Estimates, from a fitted model

Each compound, then its ML-estimated highest Raman-active frequency [cm⁻¹]
Ca1.4Mg0.987Nb0.01Ga0.002C2O5.601, 1500
Ga(SeH)3, 2300
Fe0.2Mn0.8AsSe3, 300
AlAgI4O12, 900
Fe2As0.9P0.1, 340
OP2, 810
RbBaLa5O9, 600
KRbNiC2, 1700
EuGa3(BS3)4 (No. 155), 900
K2CaO2, 360
RbVH2S4 (No. 4), 1600
NaNd2TaO6, 740
NaAlAsHO5, 1800
NdYO3, 610
CsGeGaO4, 900
GdW16O44, 990
CoO3, 980
NSn, 550
SrSe2O5, 870
CaIr0.82Pt0.18O3, 680
Ba3In2N4 (Pnna), 540
K2RbSc0.98Cr0.02F6 (No. 225), 520
NaAuLi2N2, 870
Li2Mn3GaCl8, 390
HfMgB2O6, 1300
PdTe2Br, 200
Rb3VSe4, 370
K0.5Rb1.5PdC2 (No. 164), 1900
Cs2RhC2, 1900
PdTe2Cl, 240
NaCrSnF6, 560
Co6NiSnH24C5.88Se12N0.12, 2600